Surrogate-model predictions

At the estimated HSE06 level, Be on Hf's site next to Si on O's site in monoclinic HfO2 [P21/c] (remark: shallow levels aren't counted) shows a transition level above valence band (-3/-4) of 4.29 eV.